Surrogate-model predictions

surrogate r²SCAN+rVV10 predicts that Pm-3m YMg(110) on Fd-3m ZrW2(110) has a W_sep of 3.49 J/m^2. surrogate r²SCAN+rVV10 predicts that cubic Ca₃SnO(110) on tetragonal CuGaTe₂(110) has a W_sep of 1.21 J/m^2. surrogate r²SCAN+rVV10 predicts that the rock salt-type NbN(110)–Pb(001) interface (remark: this method has passed no lab check, and failed one on pairs that react) has a W_sep of 1.59 J/m^2. surrogate r²SCAN+rVV10 predicts that Rh(111) on Ta2C(01−11) (anti-CdI2 structure) (remark: this method has passed no lab check, and failed one on pairs that react) has a W_sep of 5 J/m^2. surrogate r²SCAN+rVV10 predicts that CaF2-type NiSi₂(111) on tetragonal FePt(100) has a W_sep of 3.73 J/m^2. surrogate r²SCAN+rVV10 gives cubic HfC(100) on cubic spinel ZnAl₂S₄(100) (remark: this method failed a lab check: work of separation) a W_sep of 0.76 J/m^2. surrogate r²SCAN+rVV10 predicts that P63/mmc V2AlC(0001) on P-4m2 Si3Ge(110) [diamond structure (100)] (remark: this method failed a lab check: work of separation) has a W_sep of 3.93 J/m^2. surrogate r²SCAN+rVV10 predicts that I4/mcm Mo2B(001) on Pnma Cr3C2(100) has a W_sep of 5.6 J/m^2. surrogate r²SCAN+rVV10 gives cubic Mg₂Si(110) on ferroelectric orthorhombic HfO₂(110) a W_sep of 1.45 J/m^2. surrogate r²SCAN+rVV10 predicts that rhombohedral Bi₄Se₃(0001) on hexagonal Cr₂AlC(0001) has a W_sep of 2.65 J/m^2. surrogate r²SCAN+rVV10 predicts that tetragonal Y₂BiO₂(103) on cubic CoGa(110) has a W_sep of 1.46 J/m^2. surrogate r²SCAN+rVV10 predicts that α-GaGeTe(0001) on cubic Na₂S(111) has a W_sep of 0.22 J/m^2. surrogate r²SCAN+rVV10 gives hexagonal Tb(0001) on tetragonal Ta₃B₂(100) a W_sep of 3.89 J/m^2. surrogate r²SCAN+rVV10 gives α-Ti₃AlC₂(0001) on rhombohedral CdCl₂(0001) (remark: this method failed a lab check: work of separation) a W_sep of 2.09 J/m^2. surrogate r²SCAN+rVV10 gives full-Heusler Co₂FeAl(100) on tetragonal Ba₂SnO₄(001) (remark: this method failed a lab check: work of separation) a W_sep of 0.81 J/m^2. surrogate r²SCAN+rVV10 predicts that NaCl-type ThP(100) on tetragonal ZnGa₂Te₄(100) (remark: this method failed a lab check: work of separation) has a W_sep of 0.86 J/m^2. surrogate r²SCAN+rVV10 gives I41md NbAs(101) on P63/mmc Nb2GaC(0001) a W_sep of 3.96 J/m^2. surrogate r²SCAN+rVV10 predicts that hexagonal YGa₂(0001) on orthorhombic SrGd₂O₄(001) (remark: this method failed a lab check: work of separation) has a W_sep of 1.86 J/m^2. surrogate r²SCAN+rVV10 predicts that hexagonal NbB₂(101̄1) on hexagonal Ru(101̄0) has a W_sep of 4.92 J/m^2. surrogate r²SCAN+rVV10 gives rhombohedral InSe(0001) on trigonal SrZn₂P₂(0001) a W_sep of 0.48 J/m^2. surrogate r²SCAN+rVV10 predicts that hexagonal Dy(0001) on tetragonal Zr₂Si(211) has a W_sep of 2.67 J/m^2. surrogate r²SCAN+rVV10 gives the TiAl-terminated antiperovskite-type Ti₃AlN(111)–Be(0001) interface (remark: this method has passed no lab check, and failed one on pairs that react) a W_sep of 3.82 J/m^2. surrogate r²SCAN+rVV10 gives cubic Ti₂C(110) on tetragonal Cu₂ZnGeSe₄(101) (remark: this method failed a lab check: work of separation) a W_sep of 3.57 J/m^2. surrogate r²SCAN+rVV10 predicts that orthorhombic ScGe(010) on cubic InSb(110) (remark: this method failed a lab check: work of separation) has a W_sep of 1 J/m^2. surrogate r²SCAN+rVV10 predicts that rhombohedral Pt₂Te₃(0001) on hexagonal YSi₂(112̄0) has a W_sep of 0.74 J/m^2. surrogate r²SCAN+rVV10 gives hexagonal VP(101̄0) on tetragonal ZrAl₃(001) a W_sep of 2.64 J/m^2. surrogate r²SCAN+rVV10 gives hexagonal LiPd(101̄1) on tetragonal TiAl₃(001) a W_sep of 3.17 J/m^2. surrogate r²SCAN+rVV10 predicts that R-3m Bi2Te2Se(0001) on P-3m1 CaCd2P2(0001) has a W_sep of 0.53 J/m^2. surrogate r²SCAN+rVV10 predicts that hexagonal NbSe₂(0001) on D8m W₅Si₃(110) has a W_sep of 1.54 J/m^2. surrogate r²SCAN+rVV10 gives body-centered cubic Mo(111) on cubic AlP(111)B (remark: this method failed a lab check: work of separation) a W_sep of 3.36 J/m^2. surrogate r²SCAN+rVV10 gives rhombohedral NiS(022̄1) on orthorhombic AuSn₄(010) a W_sep of 0.87 J/m^2. surrogate r²SCAN+rVV10 predicts that cubic LaPb₃(100) on cubic perovskite RbGeI₃(110) (remark: this method failed a lab check: work of separation) has a W_sep of 0.58 J/m^2.